Neural-network predictions for materials that may not exist:

Formula; Functional; Remark; Interfacial work of separation [J/m²]
trigonal lanthanum oxysulfide (0001) on top of monoclinic scandium disilicate (010); ML-r2SCAN+rVV10; this method failed a lab check; 1.4
cubic iron monosilicide (110) on top of tetragonal PdHg (110); ML-r2SCAN+rVV10; this method failed a lab check; 2.6
orthorhombic magnesium niobate (010) on top of tetragonal digallium pentatelluride (121); ML-r2SCAN+rVV10; this method failed a lab check; 0.6
orthorhombic nickel monoboride (010) on top of dysprosium oxyfluoride (001) [P4/nmm]; ML-r2SCAN+rVV10; this method failed a lab check; 0.7
tetragonal silver aluminum telluride (101) on top of orthorhombic trinickel boride (011); ML-r2SCAN+rVV10; this method failed a lab check; 2.2
cubic YPd3 (111) on top of hexagonal tantalum disulfide (0001); ML-r2SCAN+rVV10; this method failed a lab check; 2.0
tetragonal zinc indium selenide (100) on top of orthorhombic diniobium carbide (100); ML-r2SCAN+rVV10; this method failed a lab check; 2.4
P21/m Bi2In4S9(001) on P-3m1 Er2O2Se(0001); ML-r2SCAN+rVV10; this method failed a lab check; 0.6
monoclinic Ni5Ge3 (001) on top of orthorhombic zinc monoantimonide (010); ML-r2SCAN+rVV10; this method failed a lab check; 2.0
orthorhombic zinc monoantimonide (010) on top of cubic ScPtSb (100); ML-r2SCAN+rVV10; this method failed a lab check; 1.3
cubic calcium sulfide (100) on top of cubic lutetium oxide (110); ML-r2SCAN+rVV10; this method failed a lab check; 0.9
tetragonal boron arsenate (100) on top of cubic magnesium ditelluride (110); ML-r2SCAN+rVV10; this method failed a lab check; 0.8